# Predictions of a model fitted to DFT for possibly hypothetical materials (not simulated directly)

When a (010) slab of Zr₄Zn₂O (Pbam) is calculated with ML-r2SCAN, the surface formation energy is 1.69 J/m². We ran ML-r2SCAN on AgGa(SeO4)2 (P4mm) and found that its shear modulus G is 25.3 GPa. When Li replacing Zn (Li_{Zn}) in Ag₂ZnSiSe₄ (I4̄) is calculated with ML-HSE06 (remark: further charges may be stable), the (+1/0) donor level above the valence band is 0.01 eV. When the (10-12) surface of BaZn2 (P6/mmm) is calculated with ML-r²SCAN+rVV10, the work function is 2.66 eV. We ran an ML model of a dielectric-dependent hybrid with spin–orbit coupling on the β-(InₓGa₁₋ₓ)₂O₃ (x = 0.125)/β-Al₀.₂₅In₀.₅Ga₁.₂₅O₃ heterojunction on a (2̄01) β-Ga₂O₃ substrate (remark: this method failed a lab check) and found that its Ev(first layer) - Ev(second layer) is -0.24 eV. We ran ML-r²SCAN+rVV10 with HSE06 band edges on P4/mmm TiAlN2(001) [rock salt (100)] on P-4m2 HgCdTe2(001) [zincblende (100)] (remark: this method failed a lab check) and found that its n-type Schottky barrier height is -0.39 eV. When orthorhombic Ti₃B₄(001) on top of orthorhombic YF₃(010) is calculated with ML-r²SCAN+rVV10 (remark: this method failed a lab check), the work of separation is 0.82 J/m². We ran ML-r²SCAN+rVV10 with HSE06 band edges on a cubic Au(110)/orthorhombic Ca₂SnO₄(010) stack (remark: this method failed a lab check) and found that its n-type Schottky barrier height is 1.72 eV.